* Ag3NbS4 (P-43m), F on S's site, in the growth that favours it most: ML-r2SCAN+rVV10 with HSE06 band edges (remark: further charges may be stable) formation energy with Fermi level in mid gap 2.21 eV
* triclinic RbZn2HP2O8 (P-1, No. 2), F dopant on an O site (F_O), at the allowed chemical potentials that minimize its formation energy: ML-r2SCAN with HSE06 band edges (remark: further charges may be stable) formation energy with Fermi level in mid gap 1.28 eV
* CdSnSbP (Cc), interstitial H, in the growth that favours it most: ML-r2SCAN+rVV10 with HSE06 band edges (remark: further charges may be stable) formation energy with Fermi level in mid gap 1.26 eV
* tetragonal In2AsP (P-4m2, No. 115), Br interstitial (Br_i): an ML model of the study of a defect (r2SCAN+rVV10, against HSE06's band edges) (remark: further charges may be stable) defect's formation energy in mid-gap, under the growth that favours it 2.72 eV
* CaGa2O4 (P21/c), Sm on Ca's site: an ML model of the study of a defect (r2SCAN, against HSE06's band edges) (remark: further charges may be stable) defect's formation energy in mid-gap, under the growth that favours it -0.98 eV
* orthorhombic MgSiAsP (I2_12_12_1, No. 24), Pd interstitial (Pd_i): an ML model of the study of a defect (r2SCAN, against HSE06's band edges) (remark: further charges may be stable) defect's formation energy in mid-gap, under the growth that favours it 1.59 eV
* CdO2 (Pnnm), Cd vacancy, in the growth that favours it most: ML-r2SCAN with HSE06 band edges (remark: further charges may be stable) formation energy with Fermi level in mid gap 1.06 eV
* triclinic Al2LiNa2CsH2O6 (P-1, No. 2), S interstitial (S_i), at the allowed chemical potentials that minimize its formation energy: ML-r2SCAN with HSE06 band edges (remark: further charges may be stable) formation energy with Fermi level in mid gap 3.26 eV
* Ba3Sr3Sb2N2 (P63/mmc), K on Ba's site, in the growth that favours it most: ML-r2SCAN+rVV10 with HSE06 band edges (remark: further charges may be stable) formation energy with Fermi level in mid gap 0.35 eV
* monoclinic GaInSe2 (C2/m, No. 12), As dopant on a Se site (As_Se), at the allowed chemical potentials that minimize its formation energy: ML-r2SCAN+rVV10 with HSE06 band edges (remark: further charges may be stable) formation energy with Fermi level in mid gap 0.53 eV
* V2Ag2BiTe3O14 (P21/m), Bi vacancy, in the growth that favours it most: ML-r2SCAN with HSE06 band edges (remark: further charges may be stable) formation energy with Fermi level in mid gap 1.22 eV
* monoclinic C4H5F2NO2 (P2_1/c, No. 14), vacancy on the C sublattice (V_C), at the allowed chemical potentials that minimize its formation energy: ML-r2SCAN with HSE06 band edges (remark: further charges may be stable) formation energy with Fermi level in mid gap 1.65 eV
* tetragonal zinc orthostannate (P4_122, No. 91), Al dopant on a Sn site (Al_Sn), at the allowed chemical potentials that minimize its formation energy: ML-r2SCAN with HSE06 band edges (remark: further charges may be stable) formation energy with Fermi level in mid gap 1.20 eV
* orthorhombic ZnCd3O4 (Pmn2_1, No. 31), F dopant on an O site (F_O): an ML model of the study of a defect (r2SCAN, against HSE06's band edges) (remark: further charges may be stable) defect's formation energy in mid-gap, under the growth that favours it -1.12 eV
* triclinic scandium disilicate (P-1, No. 2), H interstitial (H_i), at the allowed chemical potentials that minimize its formation energy: ML-r2SCAN with HSE06 band edges (remark: further charges may be stable) formation energy with Fermi level in mid gap 1.01 eV
* tetragonal Al2GaAs3 (I-4m2, No. 119), Ge dopant on an As site (Ge_As), at the allowed chemical potentials that minimize its formation energy: ML-r2SCAN+rVV10 with HSE06 band edges (remark: further charges may be stable) formation energy with Fermi level in mid gap 0.50 eV
* monoclinic AlCd2CuSe4 (Cm, No. 8), Se-on-Cd antisite (Se_Cd), at the allowed chemical potentials that minimize its formation energy: ML-r2SCAN with HSE06 band edges (remark: further charges may be stable) formation energy with Fermi level in mid gap 1.36 eV
* monoclinic ThRb2O3 (C2/m, No. 12), Cl interstitial (Cl_i), at the allowed chemical potentials that minimize its formation energy: ML-r2SCAN with HSE06 band edges (remark: further charges may be stable) formation energy with Fermi level in mid gap 2.60 eV
* InGa2As3 (Cc), Fe on Ga's site: an ML model of the study of a defect (r2SCAN+rVV10, against HSE06's band edges) (remark: further charges may be stable) defect's formation energy in mid-gap, under the growth that favours it 0.94 eV
* tetragonal AlLiAs2 (P-42_1m, No. 113), Si dopant on a Li site (Si_Li), at the allowed chemical potentials that minimize its formation energy: ML-r2SCAN+rVV10 with HSE06 band edges (remark: further charges may be stable) formation energy with Fermi level in mid gap 1.55 eV
* tetragonal SnMgAs2 (I-42d, No. 122), vacancy on the Mg sublattice (V_Mg), at the allowed chemical potentials that minimize its formation energy: ML-r2SCAN with HSE06 band edges (remark: further charges may be stable) formation energy with Fermi level in mid gap 2.04 eV
* monoclinic gallium niobate (C2/m, No. 12), N dopant on a Ga site (N_Ga), at the allowed chemical potentials that minimize its formation energy: ML-r2SCAN with HSE06 band edges (remark: further charges may be stable) formation energy with Fermi level in mid gap 4.76 eV
* monoclinic HfNa2B4S9 (Cc, No. 9), Co dopant on a Hf site (Co_Hf), at the allowed chemical potentials that minimize its formation energy: ML-r2SCAN+rVV10 with HSE06 band edges (remark: further charges may be stable) formation energy with Fermi level in mid gap 1.19 eV
* monoclinic HgCu2SiTe3S (Cm, No. 8), H interstitial (H_i): an ML model of the study of a defect (r2SCAN+rVV10, against HSE06's band edges) (remark: further charges may be stable) defect's formation energy in mid-gap, under the growth that favours it 1.60 eV